Surrogate-model predictions

According to ML-estimated HSE06, Fe on the Hf site paired with Si on the Hf site in ferroelectric orthorhombic HfO2 has a neutral complex dissociation energy of 0.38 eV.
At the ML-HSE06 level, the 1NN complex of substitutional Sr on the Ga site with the H interstitial in wurtzite GaN shows a binding energy (positive if they attract) (between neutral defects) of 4.02 eV.
At the surrogate HSE06 level, As in place of one O atom next to a H_i interstitial in Hf0.5Zr0.5O2 in hafnia's polar orthorhombic form, with Hf and Zr in alternate (001) planes shows a binding energy for As_O(+1) + H_i(+1) → As_O–H_i(+2) of 0.37 eV.
At the ML-predicted HSE06 level, In substituting for Zr next to Y replacing a Zr atom in monoclinic ZrO2 shows a binding energy for all-neutral constituents of 1.16 eV.
According to ML-HSE06, interstitial Cr beside a Se atom occupying a Si site in diamond cubic Si (remark: shallow levels aren't counted) has a +1/0 level relative to the VBM of 1.03 eV.
At the ML-predicted HSE06 level, the nearest-neighbour pair of the Be_Al substitutional defect and the Li-on-Al substitution in sapphire (Al2O3) shows a binding energy for all-neutral constituents of 0.93 eV.
At the surrogate HSE06 level, one Lu atom in place of a host Al atom directly beside substitutional Sn on the Al site in rhombohedral LaAlO3 (remark: shallow levels aren't counted) shows a location of ε(+2/+1) above the valence band edge of 0.19 eV.
According to surrogate HSE06, C on In's site next to Nb on In's site in bixbyite In2O3 in Ia-3 (remark: shallow levels aren't counted) has a +2/+1 transition level relative to the CBM (downward) of 0.07 eV.